Estimated by a model fitted to DFT

[ML-r²SCAN] fluorite-type calcium fluoride, diffusion of interstitial vanadium, q = +2: migration barrier = 2.27 eV
[ML-HSE06] diamond-cubic Ge in Fd-3m, Ag on Ge's site next to interstitial Cu (remark: shallow levels aren't counted): energy of the 0/-1 transition above the valence band top = 0.36 eV